a-In-W-Zr-O (cation ratio In:W:Zr = 86:8:6)
functional: ML-r2SCAN meta-GGA
remark: a learned potential made the glass
low-frequency dielectric constant: 17.7

tetragonal Sr2Pd3AlZn4 (P-4m2, tetragonal)
functional: ML-r2SCAN meta-GGA
elastic shear modulus: 18.3 GPa

teschemacherite (NH4HCO3)
functional: ML-r2SCAN+rVV10
predicted energy band gap: 5.69 eV

a-Si23.2Al13.6O56.3N7
functional: ML-r2SCAN meta-GGA
remark: a learned potential made the glass
formation energy: -2.73 eV atom⁻¹

LiSr3AsO6 (R-3c)
functional: ML-r2SCAN meta-GGA
total (electronic + ionic) dielectric constant: 14.3

Ni7Hf(BO3)6 (R-3)
functional: ML-HSE06 hybrid DFT
predicted energy band gap: 5.14 eV

PdCu2Sb2 (P21/m)
functional: ML-r2SCAN meta-GGA
bulk modulus B: 100 GPa

amorphous Fe64P25Ti11
functional: ML-r2SCAN meta-GGA
remark: a learned potential made the glass
gravimetric density: 6.59 g/cm³

orthorhombic Ca2Zr2Si (Fdd2, orthorhombic), point defect V_Ca^0, calcium chemical potential at its upper limit
functional: ML-DFT-LDA
ΔEf: 1.73 eV

monoclinic CsTlHgS2 (011) (P2/c, monoclinic), from the bulk band edges
functional: ML-r2SCAN+rVV10
ionization potential (IP): 4.13 eV

YGe6IrW7 (C2/m), (20-1) surface
functional: ML-r2SCAN meta-GGA
E_vac − EF: 4.28 eV

CdTe(110) (F-43m) with a SrPd5(10-10) (P6/mmm) overlayer
functional: ML-r2SCAN+rVV10 with HSE06 band edges
remark: this method failed a lab check
φBn: 0.28 eV

orthorhombic LaRu2C2 (Fddd, orthorhombic)
functional: ML-r2SCAN meta-GGA
bulk modulus B: 206 GPa

orthorhombic ordered FeIn1.5Al0.5 (131) (Cmmm, orthorhombic)
functional: ML-r2SCAN meta-GGA
E_vac − EF: 4.25 eV

trigonal Pd2AlSe3 (P-3m1, trigonal)
functional: ML-r2SCAN meta-GGA
room-temperature resistivity: 65 uOhm cm

SiO2 with an Ir3Zn metal gate
functional: ML-r2SCAN meta-GGA
remark: a learned potential made the glass; this method failed a lab check
effective gate work function φm,eff: 4.40 eV

amorphous Hf63La19Al18 oxynitride with 29% N
functional: ML-r2SCAN+rVV10
remark: a learned potential made the glass
gravimetric density: 8.08 g/cm³

Y7CoCl12 (P21)
functional: ML-r2SCAN+rVV10
predicted energy band gap: 0.44 eV

ZrO2 with a Cr3Ru metal gate
functional: ML-r2SCAN meta-GGA
remark: a learned potential made the glass
work of adhesion Wad for rigid separation: 3.03 J/m²

largely disordered CFe on amorphous Al2O3 with 7 O/nm² between them
functional: ML-r2SCAN meta-GGA
remark: a learned potential made the glass
work of adhesion Wad for rigid separation: 1.93 J/m²

triclinic LiAlTiGeO6 (P1, triclinic)
functional: ML-DD-r2SCANH with spin-orbit coupling
predicted energy band gap: 6.36 eV

monoclinic Cu4Ag3Au2 (10-1) (C2/m, monoclinic)
functional: ML-RPBE
RPBE adsorption energy of H: 0.09 eV

Y3Au2 on AlN(10-10)
functional: ML-r2SCAN with HSE06 band edges
remark: this method failed a lab check
φBn: 2.57 eV

triclinic C7H10AgN3O3 (P-1, triclinic)
functional: ML-r2SCAN+rVV10
formation energy per atom: -0.24 eV atom⁻¹

tetragonal Bi5ZnGa2 (I4/mmm, tetragonal)
functional: ML-r2SCAN meta-GGA
predicted energy band gap: 0.00 eV

HfZr2Zn (P4/mmm)
functional: ML-r2SCAN meta-GGA
room-temperature resistivity: 45.7 uOhm cm

Tl(0001) on LaInO3(001) (orthorhombic perovskite structure)
functional: ML-r2SCAN+rVV10
remark: this method failed a lab check
work of separation: 0.71 J/m²

orthorhombic Ca4BiSbTe (I212121, orthorhombic), point defect Ni_Bi
functional: ML-DD-RSH-CAM
remark: further charges may be stable
(-/0) thermodynamic transition level above the valence band edge: 0.50 eV

Y0.5Ga0.5O0.91N0.39/Ge gate stack
functional: ML-r2SCAN with hybrid band edges
remark: a learned potential made the glass; this method failed a lab check
conduction band offset Ec(Y0.5Ga0.5O0.91N0.39) − Ec(Ge): 1.46 eV

a-Zr19.8Hf18.2O34.1N27.9
functional: ML-r2SCAN meta-GGA
remark: a learned potential made the glass
low-frequency dielectric constant: 27.2

orthorhombic Ca2Cu2ThS6 (Pna21, orthorhombic)
functional: ML-r2SCAN+rVV10
valence-band hole effective mass: 2.35 m_0

ZrO2 with a crystalline Ti metal gate, with 7 O/nm² at the interface
functional: ML-r2SCAN meta-GGA
remark: a learned potential made the glass; this method failed a lab check
effective gate work function φm,eff: 3.60 eV